Sb8ON7 in Fm-3m, O/N site exchange, charge: 0
functional: ML-r²SCAN
energy to exchange two nearby atoms: 0.22 eV

MgF2 (magnesium difluoride) in P4_2/mnm, O-for-F substitution
functional: ML-r2SCAN with HSE06 band edges
remark: further charges may be stable
transition level above valence band (+1/0): 1.36 eV

PtCo gate electrode on amorphous HfSiO4
functional: ML-r²SCAN
remark: a learned potential made the glass; this method failed a lab check
effective work function: 5.07 eV

Co13Ir2O16 (cobalt iridium oxide) in R-3m
functional: ML-r2SCAN+U
shear modulus: 66 GPa

RbGaO2 (rubidium gallium oxide) in P6_3mc, (10-10) surface
functional: ML-r²SCAN
ionization energy: 3.66 eV

amorphous N0.7Si0.3O2.35/4H-SiC interface
functional: ML-r2SCAN with hybrid band edges
remark: a learned potential made the glass; this method failed a lab check
electron barrier: 2.31 eV

Ga4Al2O9 (gallium aluminum oxide) in C2/m
functional: ML-r²SCAN
formation energy: -2.50 eV per atom

Li2BiAlO6 (lithium bismuth aluminum oxide) in R-3
functional: ML-r²SCAN
predicted band gap: 1.70 eV

P6_3/mmc Ru(10-11) on a Pm-3m ScPd3(111) substrate
functional: ML-r2SCAN+rVV10
remark: this method failed a lab check
work of separation: 4.50 J/m²

amorphous Si68Co16P16 oxide
functional: ML-r²SCAN
remark: a learned potential made the glass
static dielectric constant: 4.53

amorphous Hf0.6Zr0.4O2 on 4H-SiC
functional: ML-r2SCAN with hybrid band edges
remark: a learned potential made the glass; this method failed a lab check
electron barrier: 0.63 eV

Mn-Rh-Ir compound MnRhIr2 in I-4m2, (105) surface
functional: ML-r²SCAN
work function: 4.81 eV

InSbO3 in R3m, In antisite on the Sb site
functional: ML-r2SCAN with HSE06 band edges
remark: further charges may be stable
transition level above valence band (0/-1): 2.86 eV

MgAl2SiN4 (010) surface in Pc
functional: ML-r²SCAN
ionization energy: 5.07 eV

Hf8Zr3N2 (hafnium zirconium nitride) in C2/m
functional: ML-r²SCAN
bulk modulus: 128 GPa

AlP0.875As0.125/Ga0.1875Al0.8125P heterojunction grown on GaAs(110)
functional: ML-HSE06 + spin-orbit coupling
remark: this method failed a lab check
electron barrier from the first layer into the second: 0.06 eV